# Properties predicted by machine learning for possibly hypothetical materials

Crystal  Symmetry  Method  Plasma frequency [eV]
BaGaGe  P3m1  ML-r²SCAN  3.62
CaLa3Al24Fe24  R-3m  ML-r²SCAN  2.17
Al₂Mg₃Ni₂  C2/m  ML-r²SCAN  5.42
La₃NiGa  C2/m  ML-r²SCAN  2.23
Ti2PtAu  P21/m  ML-r²SCAN  2.91
CaTa₃Al₆Ni₂  R3m  ML-r²SCAN  2.56
Ba₂Rh₅Ge₄  P-4m2  ML-r²SCAN  3.10
ThRu₂Y₂  I4/mmm  ML-r²SCAN  3.92
Hf₄Mn₃FeRh₆Au₂  P-6m2  ML-r²SCAN  2.63
Ag5BiFe  P4/mmm  ML-r²SCAN  4.38
Zr₂VZn  P4/mmm  ML-r²SCAN  2.42
Mn₂Pd₈Pt  C2/m  ML-r²SCAN  3.27
Sc₄RhPd₃  P4/mmm  ML-r²SCAN  5.75
Nd₃Au₆Sb₅  Pmmn  ML-r²SCAN  2.84
Ba₁₂SrPd₇  R-3  ML-r²SCAN  1.53
CaScAg₃Pd₃  Pmmm  ML-r²SCAN  4.38
RhHf₃S₆  Pmm2  ML-r²SCAN  2.13
Ni₃Mg₄Si  I4/mmm  ML-r²SCAN  5.10
Ti₅S₃B  P6₃/mcm  ML-r²SCAN  2.63
Ir₁₅AuBi₄  P4/mmm  ML-r²SCAN  3.27
AgGaSn  Cm  ML-r²SCAN  6.74
Y6TiTe3S2  C2/m  ML-r²SCAN+rVV10  1.97
Ni₈MgSn₂  C2/m  ML-r²SCAN  3.96
Ba2Mg2Zn2Sn3As  I4/mmm  ML-r²SCAN  3.63